# Predictions of a model fitted to DFT for possibly hypothetical materials (not first-principles results)

formula, symmetry, method, vibrational zero-point energy [meV atom⁻¹]
Ti6OAs2, P42/mnm, ML-r²SCAN, 45.4
HfO8Sr6, Fm-3m, ML-r²SCAN, 47.2
AgCa5H6I5, Pmm2, ML-r²SCAN, 70.6
Ga3P6N13, R3m, ML-r²SCAN, 110
F3KSr, Pm-3m, ML-r²SCAN, 31.3
AgRu8S16Se2, P21/m, ML-r²SCAN, 48.5
AsO5ScV2Zn, C2/m, ML-r²SCAN, 60.4
O6SnY2Zr, C2, ML-r²SCAN, 56.9